Properties predicted by machine learning for materials that may not exist (not first-principles results)

| crystal | theory | remark | Young's modulus [GPa] |
|---|---|---|---|
| Fe0.49B0.24Ti0.18Ni0.09 metallic glass | ML-r2SCAN | a learned potential made the glass; the modulus is about 15% above a fully relaxed glass's | 168 |
| a-Hf0.61Ta0.19Zr0.13Al0.07O2.06 | ML-r²SCAN+rVV10 | a learned potential made the glass | 139 |
| Fe0.81B0.11Ni0.08 metallic glass | ML-r2SCAN | a learned potential made the glass; the modulus is about 15% above a fully relaxed glass's | 154 |
| amorphous La44Al33Ca23 oxide | ML-r²SCAN+rVV10 | a learned potential made the glass | 84 |
| amorphous B64N36 at 2.230 g/cm³ | ML-r²SCAN+rVV10 | a learned potential made the glass | 230 |
| indium-titanium metallic glass (90 at.% In and 10 at.% Ti) | ML-r²SCAN+rVV10 | a learned potential made the glass | 43.5 |
| a-TiSnOx (Ti:Sn = 61:39) | ML-r²SCAN+rVV10 | a learned potential made the glass | 124 |
| a-Ba0.36Hf0.32La0.18Ti0.14O1.55 | ML-r²SCAN+rVV10 | a learned potential made the glass | 69 |